* K4Y3InF16 (P-4): ML-G0W0 with spin-orbit coupling predicted energy band gap 10.24 eV
* Tb₃O₄F (R3̄m), (101̄7)-oriented surface: ML-r2SCAN (remark: 4f levels left out) VBM depth below vacuum 5.95 eV
* W₂NiRh₉ (P4/mmm): ML-r2SCAN plasma frequency ωp 4.39 eV
* SrPd(CrO₃)₂ (C2/c): ML-r2SCAN effective mass of a hole (m*h) 5.0 mₑ
* PdTe₂ contact to 1L-GaTe: ML-r2SCAN+rVV10 with HSE06 band edges (remark: this method failed a lab check) electron barrier height 1.03 eV
* HfTiV₂O₆N₂ (P1̄): ML-r2SCAN bulk elastic modulus 199 GPa
* Cu₅Ga₆ (Immm), point defect V_Cu⁰, Cu-rich: ML-r2SCAN formation energy 0.03 eV
* Ca₂BiVTe₆ (R3), (011̄5)-oriented surface: ML-r2SCAN specific surface energy 0.27 J m⁻²